ML estimates

compound & functional & remark & electron barrier from the first layer into the second [eV] \\
\hline
AlAs$_{0.1875}$P$_{0.8125}$/In$_{0.3125}$Al$_{0.1875}$Ga$_{0.5}$P interface (substrate: GaAs(110)) & ML-HSE06+SOC & this method failed a lab check & 0.41 \\